Properties predicted by machine learning for known or invented materials:

Calculations on glassy Si0.76Na0.17Ba0.07O1.675 with ML-r²SCAN+rVV10 (remark: a learned potential made the glass) yield an energy of formation from the elements of -2.93 eV/atom. Calculations on glassy Al0.72Hf0.1Te0.09La0.09O1.595 with ML-r²SCAN+rVV10 (remark: a learned potential made the glass) yield an energy of formation from the elements of -3.15 eV/atom.